Q: What does ML-r2SCAN+rVV10 give for Rb2SnS3 in Imma (remark: without LO-TO splitting)?
A: The top zone-centre optical mode is 387 cm⁻¹.

Task: estimate the ML-r2SCAN+D3 result for a-Ga0.11Ge0.09Te0.68S0.12 (remark: a learned potential made the glass).
Answer: E_form -0.09 eV per atom

Task: estimate the ML-r2SCAN+rVV10 result for a-Al0.61In0.39O1.5 (remark: a learned potential made the glass).
Answer: Young's modulus (Y) 131 GPa

Q: What does ML-HSE06 hybrid DFT give for Rb3Bi5Sn2S10 in Pnnm, #58?
A: The estimated bandgap energy is 1.45 eV.

Task: estimate the ML-r2SCAN+rVV10 result for K3Na2GaBr6 in C2/m.
Answer: incompressibility 19.4 GPa

Task: estimate the ML-r2SCAN+rVV10 result for RaFeNiTeSe6 in C2/m, #12 (remark: without LO-TO splitting).
Answer: top zone-centre optical mode 266 cm⁻¹

Q: What does ML-r2SCAN+rVV10 with HSE06 band edges give for R-3c Al6Ge5(10-11) on Fd-3m Si(111), fit 2?
A: The hole barrier from the film into the substrate is 0.33 eV.

Task: estimate the ML-r2SCAN meta-GGA result for the Ca_La–La_Ca double antisite in CaLaPtZr2 in C2/m, #12 (charge: 0).
Answer: formation energy of a close antisite pair 0.01 eV